These calculated values have been blurred a little, so none is exact.

For P substituting for Si in the amorphous Ti0.50(Si,Ge)0.50 film of a contact to Si0.5Ge0.5 (sample 14, site 1, 3 Ti and 3 Si neighbors), the shift of the electron barrier expected from approximate HSE06 + SOC is -0.3 eV.
Evaluating the shift of the electron barrier for a substitutional arsenic impurity at the a-Ti0.33(Si,Ge)0.67-on-Si0.5Ge0.5 contact (sample 3, atomic plane 1, Si site 1, first shell of 1 Ge and 3 Si) with approximate r2SCAN (VASP, relaxed) gives -0.34 eV.
With exchange and correlation described by approximate HSE06 + SOC, the shift of the electron barrier for substitutional Al on Si site 3 of plane 2, with 4 Si nearest neighbors, in wide sample 6 of an amorphous Ti0.50Si0.50 contact to Si is 0.28 eV.
For P for Si in plane 1 (site 1, with 3 Ge and 1 Si as neighbours) at a contact of amorphous Ti0.50(Si,Ge)0.50 on Si0.5Ge0.5, sample 15, the shift of the electron barrier expected from approximate HSE06 + SOC is about -0.4 eV.
The value we adopt for the approximate HSE06 (Ansatz, unrelaxed) shift of the electron barrier of silicon contacted by amorphous Ti0.50Si0.50 (sample 10) with B in place of Si at site 2 of plane 2 (4 neighboring Si atoms) is about 0.45 eV.
The approximate r2SCAN (VASP, relaxed) prediction for the shift of the electron barrier of Ga for Si in plane 1 (site 1, with 1 Ti, 2 Ge and 2 Si as neighbours) at a contact of amorphous Ti0.50(Si,Ge)0.50 on Si0.5Ge0.5, sample 9 is -0.03 eV.
For a system consisting of silicon contacted by amorphous Ti0.33Si0.67 (sample 4) with S in place of Si at site 1 of plane 1 (4 neighboring Si atoms), the approximate r2SCAN (VASP, relaxed) shift of the electron barrier is about -0.5 eV.
The shift of the electron barrier for B in a void of the film (site 1, with 3 Ti and 5 Ge as neighbours) at a contact of amorphous Ti0.50Ge0.50 on Ge, sample 2, according to approximate HSE06 + SOC, is about 0.17 eV.
Within approximate HSE06 (VASP, unrelaxed, k points: 2), the shift of the electron barrier for silicon contacted by amorphous Ti0.50Si0.50 (sample 14) with P in place of Si at site 4 of plane 4 (4 neighboring Si atoms) comes to -0.6 eV.
Approximate r2SCAN (VASP, relaxed) shift of the electron barrier for interstitial boron occupying a film void with no near neighbours (site 1) in model 15 of the amorphous Ti0.50(Si,Ge)0.50-on-Si0.5Ge0.5 contact: about 0.0 eV.
With approximate r2SCAN (Ansatz, unrelaxed), the shift of the electron barrier for a-Ti0.50Si0.50/Si contact sample 2 with interstitial C in the film (site 3, neighbors: 1 Ti, 4 Si) is about -0.04 eV.
Here the shift of the electron barrier for C_Si in the film at the a-Ti0.50Si0.50/Si interface (sample 17, site 10, neighbors: 6 Ti, 1 Si) is given by approximate HSE06 + SOC as -0.13 eV.
